Estimates, from a fitted model

# ML-estimated energy of formation [eV/at.]
RbGdAg2Te2O7 is -1.61
K6RbMo3Cl19 is -1.70
NaSbRuO5 is -1.59
BaPF7 is -3.38
Pd2Al11 is -0.34
NiTe5 is -0.10
Cs3Na(WO4)2 is -2.34
Ca2P (I4_1/amd, no. 141) is -1.07
YSc2 is -0.13
Cd0.72Mn0.28Te is -0.50
Ti2Ni3Si is -0.64
AgH (silver monohydride) is 0.19
CaSiO4 is -2.78
CaV2NiO7 is -2.43
Li2Ta6O15 is -3.01
K2Ni29 is 0.02
PrHf7Te12CuSe2 is -1.03
Li4I2O is -1.65
Si6Hf5 (Cmmm) is -0.78
La2Ir is -0.57
Fe3F is -0.74
Na2CuO2 is -1.35
Ca3BAs is -0.76
Tb2Cl4O5 is -1.72